Estimated by a model fitted to DFT

1. Cu2CdGeTe4(110)/Xe(100) interface: estimated r²SCAN+rVV10 W_sep 0.14 J/m^2